Estimated by a model fitted to DFT

m-HfO2, Be on Hf's site next to interstitial O by ML-predicted HSE06 → binding energy (positive if they attract) (between neutral defects) 1.93 eV
4H-SiC, complex of a N atom occupying a C site and an extra, interstitial Mn atom by surrogate HSE06 → binding energy associated with N_C(+1) + Mn_i(-1) → N_C–Mn_i(0) 1.01 eV
alpha-quartz SiO2, nearest-neighbour configuration of the Mg-on-Si substitution and a single Fe interstitial by ML-estimated HSE06 → binding energy (positive if they attract) (Fermi level at the valence band's top) 1.48 eV
α-Al2O3, Y substituting for Al directly beside an extra Be atom between lattice sites by ML-predicted HSE06 → fixed-charge binding energy (q = 0) 0.48 eV
β-Si3N4, nearest-neighbor pair of a Fe_i interstitial and an oxygen atom occupying a nitrogen site by ML-HSE06 → binding energy of the complex formed via O_N(+1) + Fe_i(+1) → O_N–Fe_i(+2) -0.78 eV
rutile TiO2, C on Ti's site next to F on O's site by ML-HSE06 → fixed-charge binding energy for C_Ti(-2) + F_O(0) → C_Ti–F_O(-2) 0.4 eV
silicon, vanadium substitutional adjacent to a F interstitial defect by surrogate HSE06 → binding energy (positive if they attract) (vanadium_Si(-1) + F_i(+1) → vanadium_Si–F_i(0)) 1.33 eV
w-AlN, Sc replacing an Al atom beside Fe replacing an Al atom by estimated HSE06 → binding energy (positive if they attract) (between neutral defects) 0.05 eV
C in Fd-3m, complex of H at an interstitial site and a single Cu interstitial at nearest-neighbour separation by ML-estimated HSE06 → neutral complex dissociation energy 2.52 eV
monoclinic ZrO2, nearest-neighbour pair of Ge substituting for Zr and Sb at a site normally held by Zr by ML-predicted HSE06 → charge-neutral pair binding energy 0.26 eV
bulk 2H-MoS2, nearest-neighbor pair of a F atom at an interstitial site and a Si atom occupying a Mo site by ML-HSE06 → binding energy (positive if they attract) (Fermi level at mid-gap) 0.06 eV